formula & theory & remark & gravimetric density [g/cm3] \\
\hline
amorphous B32.9Y2.8Sr2.4Zr2O59.9 & ML-r2SCAN+rVV10 & a learned potential made the glass & 2.70 \\